Estimates, from a fitted model

# ML-estimated highest Γ-point phonon frequency [cm⁻¹]; ML-estimated thermal conductivity [W/(cm K)]; ML-estimated atomic volume [Å³]
PrInSn3O6 644 0.014 16.9
NdGa3La4O12 704 0.023 14.2
GdBi3(CoO3)4 674 0.025 12.0
Ca2MgO3 500 0.11 12.3
SrZr0.97Ti0.03Sb2 207 0.053 29
Ba3YbTa3O12 851 0.018 14.3
CsCuF3 518 0.013 17.0
RbYbIn2N2Cl4 622 0.018 23
Sr6PtO8 533 0.026 15.6
Ag2PtC2 1301 0.13 15.1
Tm2Ge2S7 440 0.017 23
Na2Ni12As7 310 0.09 13.6
RbDyZnTe3 184 0.009 34
Rb2IrBr6 229 0.0062 31
InAs0.46P0.54 316 0.18 26
NaVN2 925 0.10 13.1
K3Ho2Si3S3N5 954 0.028 17.8
NaS1.6O0.4 802 0.012 21
KSbN2 [I-42d] 847 0.08 17.7
SbAs0.04P0.96O4 [P21/m] 1096 0.024 13.8
chromium selenide bromide 294 0.037 23
CsBr0.94Cl0.06 87.5 0.0075 40
tetralithium silicate 954 0.043 9.2
Sr8Nb3Co3SnO22 807 0.018 12.5
K3Al2I9 333 0.0045 43
TaGa2FeO7 850 0.041 11.0
BaNdAlO4 754 0.021 14.3
NiH4Ti6Cl2N2 1222 0.071 11.1
NaCdCO3F [P-6m2] 1519 0.021 12.8
TaAg3Te2Se2 250 0.0077 29
CrGe2 268 0.039 14.4
Zn2InNbO6 756 0.031 11.5